Machine-learning estimates, not calculations

Crystal	Functional	Remark	Work of separation [J/m²]
Cmc21 Ag2GeS3(100) on P-3m1 SrMg2Bi2(10-11)	ML-predicted r2SCAN+rVV10	-	0.69
Pm-3m ThTe(110) on I4mm BaSrTi2O6(110) [perovskite (100)]	ML-predicted r2SCAN+rVV10	this method failed a lab check: work of separation	1.84
TaN (11-20) [P-6m2]/NdB6 (111)	ML-predicted r2SCAN+rVV10	-	3.09
Pnma TiB(210) on P63/mmc Lu(10-10)	ML-predicted r2SCAN+rVV10	-	3
FePt (001)/BaS3 (001)	ML-predicted r2SCAN+rVV10	this method failed a lab check: work of separation	2.87
Tl (0001)/CaF2 (111)	ML-predicted r2SCAN+rVV10	this method failed a lab check: work of separation	0.32
FePt (101)/CaAgAs (0001)	ML-predicted r2SCAN+rVV10	this method failed a lab check: work of separation	1.29
TiAl3 (001)/NbB (111)	ML-predicted r2SCAN+rVV10	-	4.2
hexagonal Co (0001)/IrGe (001)	ML-predicted r2SCAN+rVV10	-	3.23
Si3Ge (210) [diamond structure (310)]/KInTe2 (110)	ML-predicted r2SCAN+rVV10	-	1.15
Pt3Ge (211)/ScSi (010)	ML-predicted r2SCAN+rVV10	-	3.67
Rh (111)–rutile-structured SiO2 (110) interface	ML-predicted r2SCAN+rVV10	this method failed a lab check: a work of adhesion's change between two substrates	0.95
TaSe3 (001)/Ge (111)	ML-predicted r2SCAN+rVV10	this method failed a lab check: work of separation	0.96
PdSb2 (100)/NdPt2 (111)	ML-predicted r2SCAN+rVV10	-	2.29
P-6m2 ZrTe(10-10) on Cmcm NiB(010)	ML-predicted r2SCAN+rVV10	-	0.91
Ti5Al2C3 (0001)/ErMg (100)	ML-predicted r2SCAN+rVV10	-	2.97
Mo2N (001)/Bi2Se3 (0001)	ML-predicted r2SCAN+rVV10	this method failed a lab check: work of separation	1.36
BaPd (010)/HfPdSn (100)	ML-predicted r2SCAN+rVV10	this method failed a lab check: work of separation	1.59
Cu (100)/Nb3Pt (111)	ML-predicted r2SCAN+rVV10	-	3.53
Fe3Al2Si4 (001)/Tm (0001)	ML-predicted r2SCAN+rVV10	-	3.84
NiGe (011)/Al (111)	ML-predicted r2SCAN+rVV10	-	1.91
CaSnF6 (01-12)/cubic CdSe (110)	ML-predicted r2SCAN+rVV10	-	0.46
Au (111)–TiAl-ended Ti3AlC (001) interface	ML-predicted r2SCAN+rVV10	this method has passed no lab check, and failed one on pairs that react	3.02
Sr (001)–K-ended KMgF3 (001) interface	ML-predicted r2SCAN+rVV10	this method failed a lab check: a work of adhesion's change between two substrates	0.2
Rb2HgO2 (001)/RbF (100)	ML-predicted r2SCAN+rVV10	-	0.44
Pm-3m TbMg(110) on Pnma Co2Si(100)	ML-predicted r2SCAN+rVV10	-	3.73
YPt3 (110)/LiTl (100)	ML-predicted r2SCAN+rVV10	-	3.03
NbSb2 (001)/BaS3 (100)	ML-predicted r2SCAN+rVV10	this method failed a lab check: work of separation	2.3
Ta2Ni (101)/ZrGeO4 (001)	ML-predicted r2SCAN+rVV10	this method failed a lab check: work of separation	2.33
Fm-3m Au(110) on Pm-3n V3Ge(110)	ML-predicted r2SCAN+rVV10	-	4.23
Er (10-11)/DyH2 (110)	ML-predicted r2SCAN+rVV10	-	1.77
ThGe (100)/TaN (11-20) [P-6m2]	ML-predicted r2SCAN+rVV10	-	2.9